Estimated by a model fitted to DFT

Within ML-estimated HSE, Be_C-K_i in 4H-silicon carbide is found to have a binding energy (neutral pair from neutral constituents, positive if bound) of 3.47 eV. Within surrogate HSE, N_O-Cu_i in beta-gallium(III) oxide (C2/m) (remark: shallow levels aren't counted) is found to have a donor level (0/+1) below E_c of 1.87 eV. Pt_Si-Mn_i in silicon (Si) was studied in ML-estimated HSE, where its binding energy (Pt_Si^-1 + Mn_i^+1 ⇌ (Pt_Si–Mn_i)^0, positive if bound) equals 1.45 eV. Beryllium at a substitutional site complexed with a vanadium interstitial in cubic diamond (carbon) was studied in surrogate HSE, where its binding energy (E_F at the VBM, positive if bound) equals 4.31 eV. Sc_Si-Va_O in α-quartz silicon dioxide was studied in ML-predicted HSE, where its binding energy (Sc_Si^-1 + Va_O^0 ⇌ (Sc_Si–Va_O)^-1, positive if bound) equals 0.4 eV. C_O-In_Hf in zircon-type hafnium orthosilicate was studied in surrogate HSE, where its binding energy (C_O^+4 + In_Hf^-1 ⇌ (C_O–In_Hf)^+3, positive if bound) equals 2.25 eV. Within ML-estimated HSE, N_O-C_i in monoclinic zirconium dioxide is found to have a binding energy (N_O^-1 + C_i^+2 ⇌ (N_O–C_i)^+1, positive if bound) of 1.98 eV. Si on Ga's site next to interstitial Mn in wurtzite GaN (P63mc) was studied in ML-estimated HSE (remark: shallow levels aren't counted), where its triple donor level (+2/+3) above E_v equals 1.02 eV. Within estimated HSE, C on O's site next to In on Zn's site in wurtzite ZnO (P63mc) (remark: shallow levels aren't counted) is found to have a donor level (0/+1) above E_v of 1.28 eV. S_O-K_i in ordered Hf0.5Zr0.5O2 (Pc) (ordered arrangement of the alloy atoms) was studied in ML-estimated HSE, where its binding energy (S_O^0 + K_i^+1 ⇌ (S_O–K_i)^+1, positive if bound) equals 0.15 eV. Vanadium hopping between interstitial positions in zinc telluride (ZnTe) (triply positive) was studied in ML-r²SCAN, where its migration barrier equals 1.24 eV. Ag on Ge's site next to Te on O's site in rutile GeO2 (P42/mnm) was studied in estimated HSE, where its binding energy (Ag_Ge^+1 + Te_O^+2 ⇌ (Ag_Ge–Te_O)^+3, positive if bound) equals 4.17 eV. Within ML-predicted r²SCAN, iron hopping between interstitial positions in cuprite copper(I) oxide (Pn-3m) (doubly positive) is found to have a migration barrier of 0.38 eV. Be_Ti-Be_i in anatase titania was studied in ML-HSE, where its binding energy (Be_Ti^0 + Be_i^+2 ⇌ (Be_Ti–Be_i)^+2, positive if bound) equals 0.78 eV.